Learned estimates of DFT results for real and hypothetical materials (not calculations).

When a ThBa2Li2S5(310) slab (space group C2/m) (from the bulk band edges) is calculated with ML-r²SCAN+rVV10, the IP is 5.1 eV.
We ran ML-DFT-r2SCAN on an InScO3(100) slab (space group Pnma) (from the bulk band edges) and found that its IP is 6.6 eV.
We ran ML-r²SCAN+U on a PuRbCs2F6(100) slab (space group Fm-3m) (from the bulk band edges) and found that its IP is 2.7 eV.
When an AcBO3(11-1) slab (space group P2_1/m) (from the bulk band edges) is calculated with ML-DFT-r2SCAN, the IP is 6.0 eV.
When an AlRb3Ge2O7(110) slab (space group C2/c) (from the bulk band edges) is calculated with ML-DFT-r2SCAN, the IP is 4.6 eV.
When the (10-1) surface of K2SnS3 (space group P21/m) (from the bulk band edges) is calculated with ML-DFT-r2SCAN, the IP is 4.8 eV.
We ran ML-DFT-HSE06 on a La3PO7(011) slab (space group Cmcm) (from the bulk band edges) and found that its IP is 6.4 eV.
We ran ML-DFT-r2SCAN on an ordered GdOI0.5Br0.5(101) slab (space group P4mm) (from the bulk band edges) and found that its IP is 6.2 eV.
We ran ML-DFT-r2SCAN on the (011) surface of BaAs8 (space group P-1) (from the bulk band edges) and found that its IP is 4.2 eV.
When a Ti2NiO5(013) slab (space group Amm2) (from the bulk band edges) is calculated with ML-r²SCAN+U, the IP is 6.6 eV.
When the (001) surface of BaPtAs2O5 (space group Pnma) (from the bulk band edges) is calculated with ML-DFT-r2SCAN, the IP is 5.1 eV.
We ran ML-DFT-HSE06 on the (0001) surface of Li4Mg2SiTe2 (space group P-3m1) (from the bulk band edges) and found that its IP is 3.4 eV.
We ran ML-DFT-HSE06 on a SrGeS3(010) slab (space group P2_1/c) (from the bulk band edges) and found that its IP is 6.5 eV.
When a VNb7La7Ba14O43(100) slab (space group P2_1/c) (from the bulk band edges) is calculated with ML-DFT-r2SCAN, the IP is 2.1 eV.
When a CaSrGe(11-21) slab (space group P-62m) (from the bulk band edges) is calculated with ML-DFT-r2SCAN, the IP is 2.8 eV.
When the (10-11) surface of BeLi2S2 (space group P-3m1) (from the bulk band edges) is calculated with ML-DFT-HSE06, the IP is 5.6 eV.